formula & space group & theory & result \\
\hline
KCd(NO$_{2}$)$_{3}$ & R3 & ML-HSE06 & electronic dielectric constant 2.6 \\
trigonal Bi1 Ir2 P2 & P3221 & ML-r2SCAN & electronic dielectric constant 32 \\
Na$_{4}$AgVCl$_{8}$ & Cmmm & ML-HSE06 & electronic dielectric constant 2.9 \\
CsInP$_{2}$O$_{7}$ (cesium indium diphosphate) & P1 & ML-HSE06 & electronic dielectric constant 2.6 \\
Bi$_{4}$Sn$_{4}$O$_{11}$ & Pbam & ML-PBEsol+U, on the structure from r²SCAN & electronic dielectric constant 6.6 \\
ZnGaSnSb$_{3}$ & Cc & ML-r2SCAN & r2SCAN electronic dielectric constant 17 \\
Sr$_{3}$YRhO$_{6}$ & R$\bar{3}$c & ML-HSE06 & electronic dielectric constant 4.1 \\
C4H7KO6 & Cc & ML-r²SCAN and r²SCAN+rVV10 & electronic dielectric constant 2.4 \\
Na$_{3}$Ga$_{3}$Te$_{2}$O$_{12}$ garnet & - & ML-r2SCAN & r2SCAN electronic dielectric constant 3.3 \\
CsAg$_{2}$VS$_{4}$ & Ama2 & ML-HSE06 & electronic dielectric constant 4.6 \\
K$_{3}$YAc$_{2}$O$_{6}$ & C2/m & ML-HSE06 & electronic dielectric constant 3.2 \\
Bi5O7Br & Ibca & ML-r2SCAN & r2SCAN electronic dielectric constant 5.1 \\
K$_{2}$O (dipotassium monoxide) & R$\bar{3}$m & ML-r²SCAN and r²SCAN+rVV10 & electronic dielectric constant 2.9 \\
Ti$_{2}$ON$_{2}$ & P1 & ML-r2SCAN & r2SCAN electronic dielectric constant 10 \\
LiInZrS$_{4}$ & P4/nnc & ML-r2SCAN & r2SCAN electronic dielectric constant 6.6 \\
Sr$_{2}$BiMnO$_{6}$ & P2$_{1}$/c & ML-r²SCAN+U and HSE06 & electronic dielectric constant 5.9 \\
Ba$_{2}$Cu$_{2}$PtO$_{6}$ & R$\bar{3}$m & ML-r2SCAN & r2SCAN electronic dielectric constant 6.3 \\
NaSmTe$_{2}$ & R$\bar{3}$m & ML-r2SCAN & r2SCAN electronic dielectric constant 6.7 \\
V2Sb24O41 & P222 & ML-HSE06 & electronic dielectric constant 5.0 \\
SrMnGeO$_{5}$ & P4$_{3}$ & ML-PBEsol+U & electronic dielectric constant 5.3 \\
IrPSe$_{4}$ & C2/m & ML-r²SCAN and r²SCAN+rVV10 & electronic dielectric constant 13 \\
ZnSiSbP & I2$_{1}$2$_{1}$2$_{1}$ & ML-r2SCAN & r2SCAN electronic dielectric constant 12 \\
Cs2Li2GeO4 & Ibam & ML-r2SCAN & r2SCAN electronic dielectric constant 3.0 \\
Zn$_{2}$FeSeO$_{6}$ & Cmm2 & ML-HSE06 & electronic dielectric constant 4.1 \\
Zr$_{2}$O$_{2}$F$_{3}$ & P$\bar{1}$ & ML-HSE06 & electronic dielectric constant 4.2 \\
Li2MnSiO4 & Pnma & ML-r²SCAN+U and HSE06 & electronic dielectric constant 2.7 \\
Li3YP2 & P-3m1 & ML-r2SCAN & r2SCAN electronic dielectric constant 10 \\
Sr$_{3}$LiP$_{3}$O$_{11}$ & P4/nmm & ML-HSE06 & electronic dielectric constant 2.6 \\
CdZn$_{2}$Si$_{3}$As$_{6}$ & Pna2$_{1}$ & ML-r2SCAN & r2SCAN electronic dielectric constant 11 \\
Fe$_{2}$Co$_{10}$Ni$_{3}$O$_{20}$ & I4/mcm & ML-HSE06, on the structure from r²SCAN+U & ε$_{∞}$ (HSE06) 5.7 \\
Bi2P4O13 & C2/c & ML-r2SCAN & r2SCAN electronic dielectric constant 3.2 \\
SeI$_{2}$ (selenium(II) iodide) & Pnma & ML-r2SCAN & r2SCAN electronic dielectric constant 7.3 \\